{"formula": "vanadium(110)/strontium fluoride (110)", "xc": "ML-r2SCAN+rVV10 with HSE06 band edges", "ΦBn [eV]": 2.38}
{"formula": "triclinic H₁₄C₅Se₁₀O₂", "sg": "P1̄", "case": "F_{O} center", "xc": "ML-r2SCAN with HSE06 band edges", "remark": "further charges may be stable", "acceptor ionization energy (0/-) [eV]": 1.46}
{"formula": "RhTi2Te", "sg": "Cmm2", "case": "Te and Rh on each other's sites, charge: 0", "xc": "ML-r2SCAN", "E_f (close antisite pair) [eV]": 1.62}
{"formula": "hexagonal ScAl₃C₃(101̄4)/tetragonal tin dioxide (110) junction, lattice match 2", "xc": "ML-r2SCAN+rVV10 with HSE06 band edges", "VBM of ScAl₃C₃ relative to SnO₂ [eV]": 3.26}
{"formula": "amorphous Al54Sr34Si12 oxide", "xc": "ML-HSE06", "remark": "a learned potential made the glass", "predicted bandgap energy with band tails included [eV]": 5.00}
{"formula": "monoclinic La₂TiAg₂Au", "sg": "C2/m", "xc": "ML-r2SCAN", "free-carrier plasma frequency [eV]": 2.24}
{"formula": "monoclinic LiBeF₃", "sg": "C2/c", "xc": "ML-r2SCAN", "static k value": 5.11}
{"formula": "Zr2Cu8Si3S15", "sg": "P21/c", "xc": "ML-r2SCAN and r2SCAN+rVV10", "optical permittivity ε_opt": 8.1}